NaTlO2 (10-14) covered by tantalum oxynitride (100) by ML-r2SCAN+rVV10 with HSE06 band edges → VBM of the film relative to the substrate 0.42 eV
InGaN2 (100) [wurtzite (11-20)] covered by LiRhO2 (10-14) by ML-r2SCAN+rVV10 with HSE06 band edges → VBM of the film relative to the substrate -0.15 eV
ferroelectric orthorhombic zirconia (100) covered by gadolinium titanate (100), fit 3 by ML-r2SCAN+rVV10 with HSE06 band edges (remark: 4f levels left out) → VBM of the film relative to the substrate -0.26 eV
aluminum arsenide (110) covered by Cd2GeAs4 (100) by ML-r2SCAN+rVV10 with HSE06 band edges → VBM of the film relative to the substrate 0.68 eV
indium disilicate (110) covered by zinc fluoride (110) by ML-r2SCAN+rVV10 with HSE06 band edges → VBM of the film relative to the substrate -1.01 eV
copper gallium sulfide (101) covered by tin selenide (010) [Cmcm] by ML-r2SCAN+rVV10 with HSE06 band edges → VBM of the film relative to the substrate 0.75 eV
I41/a CaMoO4(101) on Cc Ga2Se3(010) by ML-r2SCAN+rVV10 with HSE06 band edges → VBM of the film relative to the substrate -2.85 eV
InGaP2 (100) [zincblende (110)] covered by yttrium oxide (110) by ML-r2SCAN+rVV10 with HSE06 band edges → VBM of the film relative to the substrate -2.59 eV
rhombohedral lanthanum aluminate (11-20) covered by trigonal lanthanum oxide (0001) by ML-r2SCAN+rVV10 with HSE06 band edges → VBM of the film relative to the substrate 0.36 eV
rhombohedral indium monoselenide (0001) covered by sodium hydride (100) by ML-r2SCAN+rVV10 with HSE06 band edges → VBM of the film relative to the substrate 0.48 eV
copper gallium sulfide (101) covered by cubic germanium telluride (100) by ML-r2SCAN+rVV10 with HSE06 band edges → VBM of the film relative to the substrate 1.05 eV
germanium (111) covered by zinc oxide (0001)A, fit 2 by ML-r2SCAN+rVV10 with HSE06 band edges → VBM of the film relative to the substrate -1.97 eV
strontium fluoride (111) covered by hexagonal gallium nitride (10-10) by ML-r2SCAN+rVV10 with HSE06 band edges → VBM of the film relative to the substrate 4.15 eV
silicon (100) covered by platinum diphosphide (110), fit 3 by ML-r2SCAN+rVV10 with HSE06 band edges → VBM of the film relative to the substrate -0.42 eV
La4Ti3O12 (0001) covered by hexagonal boron nitride (0001) by ML-r2SCAN+rVV10 with HSE06 band edges → VBM of the film relative to the substrate -0.44 eV
HgCdTe2 (100) [zincblende (110)] covered by thulium nitride (100) by ML-r2SCAN+rVV10 with HSE06 band edges (remark: 4f levels left out) → VBM of the film relative to the substrate -0.04 eV
zinc selenide (110) covered by aluminum fluoride (11-20) by ML-r2SCAN+rVV10 with HSE06 band edges → VBM of the film relative to the substrate -6.53 eV
tellurium (10-10) covered by lanthanum lutetium oxide (100) by ML-r2SCAN+rVV10 with HSE06 band edges → VBM of the film relative to the substrate -2.22 eV
copper gallium sulfide (110) covered by calcium hydride bromide (001) by ML-r2SCAN+rVV10 with HSE06 band edges → VBM of the film relative to the substrate -1.39 eV
RbTbS2 (10-11) covered by tin dioxide (100) by ML-r2SCAN+rVV10 with HSE06 band edges (remark: 4f levels left out) → VBM of the film relative to the substrate -2.25 eV
NbRuSb (110) covered by xenon (110) by ML-r2SCAN+rVV10 with HSE06 band edges → VBM of the film relative to the substrate -4.42 eV
Fd-3m C(110) on F-43m GaAs(110) by ML-r2SCAN+rVV10 with HSE06 band edges → VBM of the film relative to the substrate -0.12 eV
R-3 Y6WO12(11-20) on F-43m BAs(110) by ML-r2SCAN+rVV10 with HSE06 band edges → VBM of the film relative to the substrate -0.81 eV
calcium magnesium nitride (0001) covered by magnesium orthosilicate (010) by ML-r2SCAN+rVV10 with HSE06 band edges → VBM of the film relative to the substrate -3.63 eV